compound	functional	remark	electron barrier [eV]
Pm(0001) [P6₃/mmc]/La₂O₃(0001) [P3̄m1] Schottky contact	ML-r2SCAN+rVV10 with HSE06 band edges	this method failed a lab check; 4f levels left out	1.0